Surrogate-model predictions for known or invented materials (not calculations):

crystal & symmetry & system & functional & result \\
\hline
Si$_{5}$Pd$_{2}$Au$_{2}$N$_{5}$ & Imm2, orthorhombic & - & ML-r²SCAN & Fermi-surface rms average of v$_{F}$ 5.87 ×10⁵ m/s \\
Sr3Pd2Ga4 & P4/mmm & - & ML-r²SCAN & ε′(633 nm) -7.7 \\
ZnSc$_{3}$GaAl$_{2}$O$_{10}$ & C2/c, monoclinic & at 300 K & ML-r²SCAN & lattice thermal conductivity of a polycrystal with 100 nm grains 4.8 W/(m·K) \\
Ba$_{5}$V$_{12}$Ge$_{2}$As$_{8}$ & Fmm2, orthorhombic & - & ML-r²SCAN & predicted band gap with SOC 0.00 eV \\